ML estimates for possibly hypothetical materials (not simulated directly)

We ran ML-r2SCAN on SrCaAc2Co in R3m and found that its energy of formation is 0.07 eV per atom. We ran ML-HSE06 + spin-orbit coupling on the AlN/Mg0.25Cd0.0625Zn0.6875O heterojunction grown on GaN(0001) (remark: this method failed a lab check) and found that its hole barrier from the first layer into the second is -0.41 eV. We ran ML-r²SCAN+rVV10 on amorphous As8Ge7Te77S8 (remark: a learned potential made the glass) and found that its Young's modulus is 19.0 GPa. When the In0.25Ga0.75As0.3125Sb0.6875/InAs heterojunction grown on InAs0.8125P0.1875(110) is calculated with ML-HSE06 + spin-orbit coupling (remark: this method failed a lab check), the electron barrier from the first layer into the second is -0.53 eV. When the Ba0.5Ca0.5Hf0.25Ti0.75O3/CaZr0.75Ti0.25O3 heterojunction grown on KTaO3(001) is calculated with an ML model of a dielectric-dependent hybrid + spin-orbit coupling (remark: this method failed a lab check), the hole barrier from the first layer into the second is 0.36 eV. We ran ML-r²SCAN+U on Sr6MnIn(YO3)6 in P-1 and found that its hole mass is 18.8 m_e. When the (103) surface of Th2SnP2 in I4/mmm is calculated with ML-r2SCAN, the work function is 3.65 eV. We ran ML-r²SCAN and HSE06 on LiSb3O8 in C2/c and found that its static permittivity is 11.5. We ran ML-r²SCAN+rVV10 on Ru(0001) on B-ended MgB2(10−14) (aluminium diboride structure) (remark: this method failed a lab check) and found that its work of separation is 3.59 J/m². We ran ML-r2SCAN on amorphous Fe64Co13Ta11Cr12 (remark: a learned potential made the glass) and found that its formation energy is 0.18 eV/atom. We ran ML-r2SCAN on Hf2V2Co3Si6 in Cmc21 and found that its plasma frequency is 1.83 eV. We ran ML-r2SCAN on Cu2HgGeTe2Se2 in C2 and found that its mean lattice thermal conductivity with one isotope of each element at 300 K by the Boltzmann equation in r2SCAN is 1.80 W/(m K).